Predictions of a model fitted to DFT for possibly hypothetical materials (not simulated directly).

ML-r2SCAN+rVV10 with HSE06 band edges run on Fm-3m BaTe(100) on P63mc CdS(10-10) finished: valence-band offset (BaTe minus CdS) = 0.8 eV
ML-r²SCAN run on Sr5Bi3O [No. 62] finished: average linear thermal expansion coefficient at 300 K = 16 ppm/K